Calculated results with some random noise added

HfZrO4 (Pc), C on O's site next to F on O's site, an ordered alloy / approximate HSE / binding energy (positive if they attract) (C_O(-2) + F_O(0) → C_O–F_O(-2)) 0.76 eV